| Formula | Space group | Case | Functional | Remark | Result |
|---|---|---|---|---|---|
| monolayer WSe2 on an In(001) electrode | - | - | ML-r²SCAN+rVV10 | - | unrelaxed work of separation 0.37 J/m² |
| Ni2GeO3 | Cc | - | ML-HSE06 hybrid DFT | - | predicted band gap 2.41 eV |
| In0.5Al0.0625Ga0.4375As/In0.3125Al0.6875As0.125P0.875 heterostructure (substrate: InP(001)) | - | - | ML-HSE06 with spin–orbit coupling | this method failed a lab check | electron barrier from the first layer into the second 0.46 eV |
| Y4Al4Ge4SeS3 | P-3m1 | - | ML-r2SCAN meta-GGA | - | shear modulus 43.4 GPa |
| Zr2GaN | P63/mmc | - | ML-r2SCAN meta-GGA | - | resistivity at 300 K 29.8 μΩ cm |
| V3Ge contact on GaSb(001) | - | - | ML-r2SCAN meta-GGA | - | interface energy 1.13 J/m² |
| ScAu3 | Cmcm | - | ML-r2SCAN meta-GGA | - | resistivity at 300 K 14.8 μΩ cm |
| Mg3Ir4Sn4 | Immm | neutral Ir vacancy, Ir-rich | ML-r2SCAN meta-GGA | - | defect formation energy 0.55 eV |